Rough figures, taken from calculations and perturbed at random

formula; symmetry; system; theory; remark; result
Si; Fd-3m; vacancy-mediated tin diffusion, diamond-cubic, on Si's site, paired with a vacancy of Si, charge 0; approximate HSE06; In r2SCAN, at the lowest form, the triplet lies only +0.04 eV from the closed shell before it relaxes, and it has a path only in the smaller cell; hopping barrier for long-range diffusion (in all three dimensions) 1.81 eV
wurtzite GaN; P63mc; nearest-neighbor pair of an extra, interstitial H atom and a F_i interstitial; approximate HSE06; "F_i–H_i can rearrange into a lower defect; F_i can rearrange into a lower defect"; energy released by the reaction F_i(-1) + H_i(+1) → F_i–H_i(0) 1.32 eV
β-Si3N4; -; nearest-neighbor pair of a V_N vacancy and substitutional Mg on the Si sublattice; approximate HSE06; -; energy lowering upon pairing, Mg_Si(0) + v_N(+1) → Mg_Si–v_N(+1) 4.12 eV
4H-SiC; -; single F atom replacing C immediately neighbouring a single Si vacancy; approximate HSE06; -; +2/+1 ionization level above the VBM 0.66 eV
wurtzite ZnO; -; nearest-neighbor pair of a H_i interstitial and a nitrogen atom occupying an oxygen site; approximate HSE06; N_O–H_i(+4) may not be converged; +4/+1 thermodynamic level (from VBM) 0.02 eV
α-Ge; -; N on Ge's site next to a vacancy of Ge; approximate HSE06; -; transition level for -1/-2 relative to the VBM 0.23 eV
SrTiO3; I4/mcm; interstitial Br diffusion, tetragonal, charge -1; approximate r2SCAN; r2SCAN's barrier changed by +0.34 eV from the smaller supercell to the larger, so it may not be converged in the cell's size; rate-limiting migration barrier (in all three dimensions) 1.46 eV
monoclinic ZrO2; P21/c; La occupying one Zr site in the first coordination shell of the Ca-on-Zr substitution; approximate HSE06; "the host may rearrange around Ca_Zr–La_Zr(-1); the host may rearrange around Ca_Zr(0)"; energy gain upon Ca_Zr(0) + La_Zr(-1) → Ca_Zr–La_Zr(-1) 0.55 eV
2H-AlN; -; nearest-neighbour pair of H at an interstitial site and substitutional Ti on the Al site; approximate HSE06; -; binding energy of the neutral pair 2.63 eV
CaF2; Fm-3m; Zn migration by the interstitial mechanism, fluorite-type, charge 0; approximate r2SCAN; -; energy barrier for diffusion (excluding formation) (in all three dimensions) 1.22 eV
Hf0.5Zr0.5O2 in hafnia's polar orthorhombic form, with Hf and Zr in alternate (001) planes; -; Y on the Hf sublattice and Ga on the Hf sublattice side by side; approximate HSE06; -; pair binding energy for a Fermi level at mid-gap -0.14 eV
ferroelectric orthorhombic HfO2; -; complex of fluorine on the oxygen site and strontium at a hafnium site; approximate HSE06; "the host may rearrange around F_O–Sr_Hf(+2); the host may rearrange around Sr_Hf(+1)"; pair binding energy (F_O(+1) + Sr_Hf(+1) → F_O–Sr_Hf(+2)) 0.57 eV
α-Al2O3; R-3c; nearest-neighbour pair of one Zn atom in place of a host Al atom and the H_i defect; approximate HSE06; -; binding energy with pair and constituents neutral 5.8 eV
rhombohedral LaAlO3; -; single Sr atom replacing La and the H interstitial on neighbouring sites; approximate HSE06; -; binding energy, neutral complex from neutral partners 5.34 eV
β-Ga2O3; -; Cl on O's site next to Ti on Ga's site; approximate HSE06; -; binding energy for all-neutral constituents -0.12 eV
C; Fd-3m; complex of substitutional Si on the C site and an interstitial C atom at nearest-neighbour separation; approximate HSE06; -; +1/0 ionization level above the VBM 1.18 eV
α-quartz SiO2; -; substitutional phosphorus on the silicon sublattice paired with a hydrogen atom at an interstitial site; approximate HSE06; the host may rearrange around P_Si–H_i(-2); transition level above valence band (0/-2) 7.56 eV
TiC; -; Ti-site Mn with an adjacent Ti vacancy, rock-salt; approximate r2SCAN; "The search reached its limit of time before it had tried every likely hop, so a lower path is likelier than usual; The C atoms round a vacancy of Ti can bond to each other in many ways, of which a search meets only some"; energy barrier for diffusion (excluding formation) (in all three dimensions) 6.27 eV
c-In2O3; -; Mo_In-O_i pair; approximate HSE06; -; binding energy of the +3 complex 0.47 eV
Rh; Fm-3m; O interstitial, fcc; approximate r2SCAN; -; activation energy for migration (in all three dimensions) 0.99 eV
MgO; Fm-3m; vacancy-assisted N on O sites (with V_O), q = -1, rock-salt; approximate r2SCAN; -; migration barrier (in all three dimensions) 4.79 eV
bixbyite Sc2O3; -; vacancy of O next to a vacancy of O; approximate HSE06; -; ε(+1/0) − E_V 4.16 eV
2H-WSe2; P63/mmc; O_Se-P_Se pair; approximate HSE06; -; charge-conserving binding energy for O_Se(0) + P_Se(-1) → O_Se–P_Se(-1) 0.05 eV
La2O3; P-3m1; +3 state of B in interstitial configuration, hexagonal; approximate r2SCAN; The lowest form's or the saddle's largest moves, in the smaller cell and then in HSE06, add up to over 0.8 Å, so HSE06's value is less sure; kinetic barrier to long-range diffusion (within the (0 0 1) plane) 0.62 eV